compound  space group  system  theory  remark  result
crystalline Sc₃VC₄/amorphous Al₂O₃  -  -  ML-DFT-r2SCAN  a learned potential made the glass  unrelaxed work of separation 3.5 J/m²
trigonal Bi₂SbTe₅  P3̄m1  -  ML-r2SCAN+rVV10  -  predicted band gap 0.0 eV
orthorhombic MgLaCsTe₃  Cmcm  -  ML-HSE06 with spin-orbit coupling  -  predicted band gap 2.4 eV
amorphous germanium-selenium-sulfur (30 at.% Ge, 38 at.% Se and 32 at.% S)  -  -  ML-r2SCAN+D3  a learned potential made the glass  predicted gap without tail states 2.0 eV
amorphous germanium-antimony-selenium (17 at.% Ge, 37 at.% Sb and 46 at.% Se)  -  -  ML-DFT-r2SCAN  a learned potential made the glass  static dielectric constant 25
Ga₀.₆₈₇₅In₀.₃₁₂₅As/In₀.₄₃₇₅Al₀.₅₆₂₅As₀.₇₅P₀.₂₅, strained to InP (001)  -  -  ML-HSE06 + spin-orbit coupling  this method failed a lab check  electron barrier from the first layer into the second 0.7 eV
(0 0 1)-oriented tetragonal ThSr₂Ge₄O₁₂ surface  P4/nbm  -  ML-DFT-r2SCAN  -  ionization potential 4.8 eV
rhombohedral Cd₁₀Mn₆LaTe₁₆P  R3m  lanthanum on the cadmium site (La_Cd)  ML-r2SCAN+rVV10 with HSE06 band edges  further charges may be stable  transition level above valence band (+1/0) 1.6 eV